ZrSi(010)/LaCuOS(101) stack
functional: ML-r2SCAN+rVV10
remark: this method failed a lab check
work of interfacial separation: 1.31 J/m²